Machine-learning estimates, not calculations

CuAu-I ordered In₀.₅Ga₀.₅As (P4̄m2, No. 115), V_Ga-W_In pair, long-range-ordered alloy
functional: ML-estimated HSE06 hybrid DFT
remark: shallow levels aren't counted
(+1/0) charge transition level above the VBM: 0.15 eV

4H-SiC, Fᵢ-Crᵢ pair
functional: ML-HSE06 hybrid DFT
binding energy of the complex (Crᵢ[+2] + Fᵢ[+1] → (Crᵢ-Fᵢ)[+3], positive if bound): 0.07 eV